Machine-learning estimates, not calculations

Calculations on Fm-3m PaN(111) on P6/mmm TiB2(10-12) with ML-predicted r2SCAN+rVV10 yield an interfacial work of separation of 3.67 J/m². Calculations on Cmcm LaRh(010) on Fm-3m ZrN(100) with ML-predicted r2SCAN+rVV10 yield an interfacial work of separation of 1.6 J/m². Calculations on VNi3(101) (I4/mmm) on Sr2Ru3O10(10-1) (C2/m) with ML-predicted r2SCAN+rVV10 yield an interfacial work of separation of 5.31 J/m². Calculations on FeAl6(001) (Cmcm) on NiSi2(111) (Fm-3m) with ML-predicted r2SCAN+rVV10 yield an interfacial work of separation of 2.63 J/m². With ML-predicted r2SCAN+rVV10, we obtain for Nb3Sn(111) (Pm-3n) on Cs2O(0001) (R-3m) (remark: this method failed a lab check: work of separation) an interfacial work of separation of 0.48 J/m². Calculations on W2C(010) (Pbcn) on CoPt(101) (P4/mmm) with ML-predicted r2SCAN+rVV10 yield an interfacial work of separation of 4.72 J/m². With ML-predicted r2SCAN+rVV10, we obtain for Nb5Si3(110) (I4/mcm) on Mo(110) (Im-3m) an interfacial work of separation of 4.81 J/m². With ML-predicted r2SCAN+rVV10, we obtain for Ba2Nb5O9(001) (P4/mmm) on NbN(10-12) (P-6m2) an interfacial work of separation of 2.82 J/m². Calculations on TmAu(100) (Pm-3m) on NbIr3(100) (Pm-3m) with ML-predicted r2SCAN+rVV10 yield an interfacial work of separation of 4.51 J/m². Calculations on Nb3Se4(10-10) (P6_3/m) on HfSiS(001) (P4/nmm) with ML-predicted r2SCAN+rVV10 yield an interfacial work of separation of 1.04 J/m². Calculations on NbP(001) (I4_1md) on SrZnF4(001) (I4_1/a) with ML-predicted r2SCAN+rVV10 (remark: this method failed a lab check: work of separation) yield an interfacial work of separation of 1.39 J/m². Calculations on YbHg(111) (Pm-3m) on Pd4Se(100) (P-42_1c) with ML-predicted r2SCAN+rVV10 yield an interfacial work of separation of 3.25 J/m². With ML-predicted r2SCAN+rVV10, we obtain for Zr(0001) (P6_3/mmc) on KZnF3(110) (Pm-3m) (remark: this method failed a lab check: work of separation) an interfacial work of separation of 2.29 J/m². Calculations on TiAl(101) (P4/mmm) on BaTiO3(100) (P4mm) with ML-predicted r2SCAN+rVV10 (remark: this method failed a lab check: work of separation) yield an interfacial work of separation of 2.24 J/m². With ML-predicted r2SCAN+rVV10, we obtain for Fm-3m Ir(100) on P21/m ZrTe3(10-1) an interfacial work of separation of 2.77 J/m². With ML-predicted r2SCAN+rVV10, we obtain for P-6m2 TaN(10-10) on F-43m TmNiSb(100) (remark: this method failed a lab check: work of separation) an interfacial work of separation of 1.92 J/m².